Rb₈BeCd₇As₈ (P4/nmm) by ML-r²SCAN (remark: without LO-TO splitting) -> ω_max(Γ) 404 1/cm
Cs₃La₇Cu₇Bi₇Se₂₆ (P2₁), 300 K by ML-r²SCAN -> isotopically pure lattice thermal conductivity 0.52 W/mK